Approximate values: calculated results with some random noise added.

Within approximate r2SCAN meta-GGA, the Arrhenius activation energy for diffusion for tantalum-vacancy-assisted migration of tantalum-site indium in Ta (Im-3m, bcc) comes to about 4.5 eV.
System: W migration by the vacancy mechanism in Co (P63/mmc, hcp, on Co's site, paired with a vacancy of Co); functional: approximate r2SCAN meta-GGA; Arrhenius activation energy for diffusion: 2.65 eV.
We consider molybdenum-vacancy-assisted migration of molybdenum-site titanium in Mo (Im-3m, bcc), for which the approximate r2SCAN meta-GGA Arrhenius activation energy for diffusion is about 4.59 eV.
In the case of W migration by the vacancy mechanism in Ru (P63/mmc, hcp, on Ru's site, paired with a vacancy of Ru), the Arrhenius activation energy for diffusion from approximate r2SCAN meta-GGA is about 5.55 eV.
At the approximate r2SCAN meta-GGA level, the Arrhenius activation energy for diffusion for silver-vacancy-assisted migration of silver-site magnesium in Ag (Fm-3m, fcc) is 1.4 eV.
What does approximate r2SCAN meta-GGA give for the Arrhenius activation energy for diffusion of niobium-vacancy-assisted migration of niobium-site chromium in Nb (Im-3m, bcc)? about 3.44 eV.
The Arrhenius activation energy for diffusion for Mo migration by the vacancy mechanism in Ta (Im-3m, bcc, on Ta's site, paired with a vacancy of Ta), according to approximate r2SCAN meta-GGA, is 4.2 eV.
Turning to ruthenium-vacancy-assisted migration of ruthenium-site aluminum in Ru (P63/mmc, hcp), the approximate r2SCAN meta-GGA Arrhenius activation energy for diffusion amounts to about 5.11 eV.
Within the approximate r2SCAN meta-GGA approximation, the Arrhenius activation energy for diffusion for tungsten-vacancy-assisted migration of tungsten-site silver in W (Im-3m, bcc) takes the value about 4.83 eV.
The short answer is that the approximate r2SCAN meta-GGA Arrhenius activation energy for diffusion for tantalum-vacancy-assisted migration of tantalum-site copper in Ta (Im-3m, bcc) is 3.22 eV.
For Mn migration by the vacancy mechanism in W (Im-3m, bcc, on W's site, paired with a vacancy of W), the Arrhenius activation energy for diffusion expected from approximate r2SCAN meta-GGA is about 5.40 eV.
Evaluating the Arrhenius activation energy for diffusion for Mg migration by the vacancy mechanism in Ta (Im-3m, bcc, on Ta's site, paired with a vacancy of Ta) with approximate r2SCAN meta-GGA gives 3.46 eV.
The table lists the approximate r2SCAN meta-GGA Arrhenius activation energy for diffusion for gold-vacancy-assisted migration of gold-site indium in Au (Fm-3m, fcc) as about 0.78 eV.
Going by approximate r2SCAN meta-GGA, the Arrhenius activation energy for diffusion for Ga migration by the vacancy mechanism in Au (Fm-3m, fcc, on Au's site, paired with a vacancy of Au) should be 0.99 eV.
The approximate r2SCAN meta-GGA value of the Arrhenius activation energy for diffusion for platinum-vacancy-assisted migration of platinum-site zirconium in Pt (Fm-3m, fcc) is 1.19 eV.
Within approximate r2SCAN meta-GGA, the Arrhenius activation energy for diffusion for Ti migration by the vacancy mechanism in Au (Fm-3m, fcc, on Au's site, paired with a vacancy of Au) comes to about 1.1 eV.
Turning to Pd migration by the vacancy mechanism in Au (Fm-3m, fcc, on Au's site, paired with a vacancy of Au), the approximate r2SCAN meta-GGA Arrhenius activation energy for diffusion amounts to 1.38 eV.
